Estimates, from a fitted model

For each compound: ML-estimated E_g [eV]; ML-estimated static dielectric constant; ML-estimated formation energy [eV/at.]; ML-estimated thermal conductivity [W/(m K)]
Co₅Cu₂O₁₂ = 0.87 13 -0.98 6.4
Ba₁.₉₈Ca₀.₀₂TmNbO₆ = 3.79 37 -3.45 3.00
LiLaSe₂ = 2.56 18 -1.95 1.71
TmGa₀.₄Fe₀.₆O₃ = 2.28 21 -2.95 4.08
LiLaGa₄S₈ = 3.25 12 -1.27 1.13
K₆Sb₅S = 1.03 10 -0.62 0.75
Rb2Nd2Ti3Se10 = 0.68 27 -1.58 0.59
Mg₃BiSb = 0.16 30 -0.43 1.35